PaCe2S6 in Immm
functional: ML-r2SCAN+rVV10
formation energy per atom: -2.12 eV atom⁻¹

Ba2AlGa3O8 in P6322
functional: ML-r2SCAN
formation energy per atom: -2.62 eV atom⁻¹